At the ML-r²SCAN+rVV10 with HSE06 band edges level, C on P's site in CsAlSi3P4 (P21/m) (remark: further charges may be stable) shows a (0/1-) acceptor level above the valence band of 0.37 eV.
According to ML-r²SCAN with HSE06 band edges, a Rb_{Ba} center in barium tetrafluoroborate (C2/m) (remark: further charges may be stable) has a (0/1-) acceptor level above the valence band of 2.77 eV.
At the ML-r²SCAN+rVV10 with HSE06 band edges level, a Hf_{Mo} center in P-copper(I) tetrathiomolybdate (remark: further charges may be stable) shows a (0/1-) acceptor level above the valence band of 0.73 eV.
At the ML-HSE06 level, an I_{Se} center in Li8N2Se (I4_1md) (remark: further charges may be stable) shows a (0/1-) acceptor level above the valence band of 3.02 eV.
According to ML-r²SCAN with HSE06 band edges, C on Se's site in AsRuSe (P21/c) (remark: further charges may be stable) has a (0/1-) acceptor level above the valence band of 0.60 eV.
According to ML-HSE06, a Be_{Al} center in pyrope garnet Al2Mg3Si3O12 (remark: further charges may be stable) has a (0/1-) acceptor level above the valence band of 1.03 eV.
According to ML-HSE06, a W_{Nb} center in NbCsB2O6 (Pmn2_1) (remark: further charges may be stable) has a (0/1-) acceptor level above the valence band of 4.34 eV.
At the ML-DD-RSH-CAM level, S vacancy in CuFeS2 (P-4m2) (remark: further charges may be stable) shows a (0/1-) acceptor level above the valence band of 1.48 eV.
At the ML-r²SCAN+rVV10 with HSE06 band edges level, a Cl_{S} center in Ga3Tl4P3S18 (P-42c) (remark: further charges may be stable) shows a (0/1-) acceptor level above the valence band of 1.53 eV.
At the ML-r²SCAN with HSE06 band edges level, a C_{O} center in Ge3O4 (P4_2/mbc) (remark: further charges may be stable) shows a (0/1-) acceptor level above the valence band of 0.92 eV.
At the ML-HSE06 level, a V_{N} center in Ga3In4Ge3N9 (Pccn) (remark: further charges may be stable) shows a (0/1-) acceptor level above the valence band of 1.15 eV.
According to ML-r²SCAN+rVV10 with HSE06 band edges, a N_{S} center in Cd4MgS5 (I-4) (remark: further charges may be stable) has a (0/1-) acceptor level above the valence band of 0.78 eV.
At the ML-DD-RSH-CAM level, O vacancy in Sb2Pd2O7 (C2/m) (remark: further charges may be stable) shows a (0/1-) acceptor level above the valence band of 2.22 eV.
At the ML-r²SCAN with HSE06 band edges level, a S_{Sn} center in SnPb4S5 (I4/mmm) (remark: further charges may be stable) shows a (0/1-) acceptor level above the valence band of 0.19 eV.
At the ML-DD-RSH-CAM level, Ag vacancy in AgAlC2O6 (C2/c) (remark: further charges may be stable) shows a (0/1-) acceptor level above the valence band of 2.01 eV.
At the ML-r²SCAN with HSE06 band edges level, a K_{Ba} center in barium zinc pyrophosphate (P-1) (remark: further charges may be stable) shows a (0/1-) acceptor level above the valence band of 1.48 eV.